ML-r2SCAN+rVV10 gives In2Nb3S6 (R32, rhombohedral) (remark: probably metallic, and in good metals electrons carry most of the heat) a κ_min of 0.62 W m⁻¹ K⁻¹.
ML-r2SCAN+rVV10 gives C12H6V4O2Zn (Pc, monoclinic) a κ_min of 1.5 W m⁻¹ K⁻¹.
ML-r2SCAN+U gives FrAl2V4FeBO15 (Pmn21, orthorhombic) a κ_min of 1.2 W m⁻¹ K⁻¹.
ML-r²SCAN gives TiMo2ClC2 (P63/mmc, hexagonal) (remark: probably metallic, and in good metals electrons carry most of the heat) a κ_min of 1.2 W m⁻¹ K⁻¹.
ML-r²SCAN predicts that Sb4Mo3PdCl4O12 (P212121, orthorhombic) has a κ_min of 0.64 W m⁻¹ K⁻¹.
ML-r²SCAN gives SrCr2Si2O8 (P-6, hexagonal) a κ_min of 1.6 W m⁻¹ K⁻¹.
ML-r²SCAN gives Er7Ti7V13Re2Sn7 (P2) (remark: probably metallic, and in good metals electrons carry most of the heat) a κ_min of 0.73 W m⁻¹ K⁻¹.
ML-r2SCAN+rVV10 gives Sn5Te5S (C2/m) (remark: probably metallic, and in good metals electrons carry most of the heat) a κ_min of 0.38 W m⁻¹ K⁻¹.
ML-r²SCAN predicts that UCoGa5 (P4/mmm, tetragonal) (remark: probably metallic, and in good metals electrons carry most of the heat) has a κ_min of 0.9 W m⁻¹ K⁻¹.
ML-r²SCAN gives Ba4Pt2Ta (I-42d, tetragonal) (remark: probably metallic, and in good metals electrons carry most of the heat) a κ_min of 0.24 W m⁻¹ K⁻¹.
ML-r²SCAN gives BaCoZnGe2 (I-4m2) (remark: probably metallic, and in good metals electrons carry most of the heat) a κ_min of 0.68 W m⁻¹ K⁻¹.
ML-r²SCAN gives Ba4AgPt3 (Pmm2, orthorhombic) (remark: probably metallic, and in good metals electrons carry most of the heat) a κ_min of 0.31 W m⁻¹ K⁻¹.
ML-r²SCAN predicts that Ba4AgAu3 (Pmm2, orthorhombic) (remark: probably metallic, and in good metals electrons carry most of the heat) has a κ_min of 0.27 W m⁻¹ K⁻¹.
ML-r²SCAN predicts that ScTaMn5Si2 (Amm2) (remark: probably metallic, and in good metals electrons carry most of the heat) has a κ_min of 1.2 W m⁻¹ K⁻¹.
ML-r²SCAN predicts that Zr5Bi3 (P4/mmm, tetragonal) (remark: probably metallic, and in good metals electrons carry most of the heat) has a κ_min of 0.48 W m⁻¹ K⁻¹.
ML-r²SCAN gives Sr5NaO6 (C2/m) (remark: probably metallic, and in good metals electrons carry most of the heat) a κ_min of 1.0 W m⁻¹ K⁻¹.
ML-r2SCAN+U gives Ho3MnGa8Rh3O23 (P321, trigonal) a κ_min of 1.4 W m⁻¹ K⁻¹.
ML-r²SCAN gives Ca3LaRh8 (R3m, rhombohedral) (remark: probably metallic, and in good metals electrons carry most of the heat) a κ_min of 0.80 W m⁻¹ K⁻¹.
ML-r2SCAN+rVV10 gives Sn5O5S (C2/m, monoclinic) a κ_min of 0.56 W m⁻¹ K⁻¹.
ML-r²SCAN gives K3Co8Ga4 (P63mc) (remark: probably metallic, and in good metals electrons carry most of the heat) a κ_min of 0.65 W m⁻¹ K⁻¹.
ML-r²SCAN predicts that CuMgRhO4 (Imma, orthorhombic) (remark: probably metallic, and in good metals electrons carry most of the heat) has a κ_min of 1.5 W m⁻¹ K⁻¹.
ML-r2SCAN+rVV10 gives IrWSe4 (Cm, monoclinic) a κ_min of 0.47 W m⁻¹ K⁻¹.
ML-r²SCAN predicts that Au3Rh2Hg (P4/mmm, tetragonal) (remark: probably metallic, and in good metals electrons carry most of the heat) has a κ_min of 0.53 W m⁻¹ K⁻¹.
ML-r²SCAN gives PrRu4Zn12 (Im-3, cubic) (remark: probably metallic, and in good metals electrons carry most of the heat) a κ_min of 0.9 W m⁻¹ K⁻¹.
ML-r²SCAN predicts that ScNiAlGa (Pmmm) (remark: probably metallic, and in good metals electrons carry most of the heat) has a κ_min of 1.2 W m⁻¹ K⁻¹.
ML-r²SCAN predicts that TaV2W3 (P4/mmm, tetragonal) (remark: probably metallic, and in good metals electrons carry most of the heat) has a κ_min of 0.79 W m⁻¹ K⁻¹.
ML-r2SCAN+rVV10 predicts that Rb4In2Se3F3 (P4/mmm, tetragonal) (remark: probably metallic, and in good metals electrons carry most of the heat) has a κ_min of 0.42 W m⁻¹ K⁻¹.
ML-r2SCAN+U predicts that Mg2MnIrO6 (R3) has a κ_min of 1.6 W m⁻¹ K⁻¹.
ML-r2SCAN+rVV10 gives Si18H20MnN4O8 (P-1, triclinic) a κ_min of 1.1 W m⁻¹ K⁻¹.
ML-r²SCAN gives NbIr6Zn5 (Cmmm, orthorhombic) (remark: probably metallic, and in good metals electrons carry most of the heat) a κ_min of 0.9 W m⁻¹ K⁻¹.
ML-r²SCAN gives Ni3Sr7 (Im-3m, cubic) (remark: probably metallic, and in good metals electrons carry most of the heat) a κ_min of 0.34 W m⁻¹ K⁻¹.
ML-r²SCAN gives Ba3ScTa3N8 (R-3m, rhombohedral) a κ_min of 1.1 W m⁻¹ K⁻¹.